## C14H14INO5 (P21)
ML-r2SCAN+rVV10 results
hole mass: 9 m_e